Learned estimates of DFT results for known or invented materials (not calculations)

[ML-r²SCAN] Ge₁₇Sb₂₄Se₅₉ glass (remark: a learned potential made the glass): static dielectric constant = 18.2
[ML-r²SCAN] 80.7HfO₂·10.5Nb₂O₅·8.8ZrO₂ glass (remark: a learned potential made the glass): static dielectric constant = 20.5
[ML-r²SCAN] amorphous Si59Lu23Al18 oxide (remark: a learned potential made the glass): static dielectric constant = 6.67
[ML-r²SCAN] amorphous In58Sn36Cr6 oxide (remark: a learned potential made the glass): static dielectric constant = 15.7